a-SnO$_{2}$-MgO-SiO$_{2}$-Y$_{2}$O$_{3}$ (molar ratio 51.8:35.2:9.3:3.6) / ML-DFT (r2SCAN) (remark: a learned potential made the glass) / static dielectric constant: 12.9
Fe$_{59}$Al$_{18}$Ba$_{16}$Mo$_{7}$ metallic glass / ML-DFT (r2SCAN) (remark: a learned potential made the glass) / formation energy E$_{f}$: 0.14 eV per atom
NaNb3Mo2O14 [R-3m], (01-18) surface / ML-DFT (r2SCAN) / ionization potential: 7.70 eV
Ba$_{0.5}$Ca$_{0.5}$Zr$_{0.5}$Hf$_{0.5}$O$_{3}$–BaSnO$_{3}$ heterointerface, pseudomorphic on SrSn$_{0.5}$Ti$_{0.5}$O$_{3}$(001) / an ML model of a dielectric-dependent hybrid with spin–orbit coupling (remark: this method failed a lab check) / conduction-band edge of BaSnO$_{3}$ above that of Ba$_{0.5}$Ca$_{0.5}$Zr$_{0.5}$Hf$_{0.5}$O$_{3}$: -2.44 eV
tetragonal LaOCl (001) on a rhombohedral Al$_{2}$O$_{3}$ (0001) substrate / ML-r2SCAN+rVV10 with HSE06 band edges / valence-band edge of LaOCl above that of Al$_{2}$O$_{3}$: -1.14 eV
Sr0.5Ca0.5TiO3/KTa0.5Nb0.5O3 on SrTiO3(001) / an ML model of a dielectric-dependent hybrid with spin–orbit coupling (remark: this method failed a lab check) / valence-band edge of Sr$_{0.5}$Ca$_{0.5}$TiO$_{3}$ above that of KTa$_{0.5}$Nb$_{0.5}$O$_{3}$: 0.31 eV
cubic V$_{6}$Co$_{2}$SbPS$_{6}$ [#200], neutral vacancy on the phosphorus sublattice, in the phosphorus-rich limit / ML-DFT (r2SCAN) / energy of formation: 3.44 eV
monoclinic Rb$_{2}$ThCl$_{8}$ [#12] / ML-hybrid DFT (HSE06) / estimated electronic band gap: 4.44 eV
cubic W$_{2}$MnIr [#216] / ML-DFT (r2SCAN) / ΔE$_{f}$: -0.05 eV per atom
a-HfO$_{2}$-SiO$_{2}$-TiO$_{2}$-ZrO$_{2}$ (30 mol% SiO$_{2}$, 12 mol% TiO$_{2}$ and 11 mol% ZrO$_{2}$, balance HfO$_{2}$) / ML-r2SCAN+rVV10 (remark: a learned potential made the glass) / modulus of elasticity: 111 GPa
Co$_{87}$Y$_{13}$ metallic glass / ML-DFT (r2SCAN) (remark: a learned potential made the glass) / formation energy E$_{f}$: 0.04 eV per atom
amorphous Zr74Cu19Mo7 / ML-DFT (r2SCAN) (remark: a learned potential made the glass; the modulus is about 15% above a fully relaxed glass's) / modulus of elasticity: 68 GPa